* V3Sr (space group P6_3/mmc, #194), neutral missing vanadium atom, V-rich: ML-DFT-r2SCAN defect formation enthalpy ΔHf 1.4 eV
* LaS on H-terminated diamond(111): ML-r2SCAN with HSE06 band edges (remark: this method failed a lab check) n-type barrier height 3.9 eV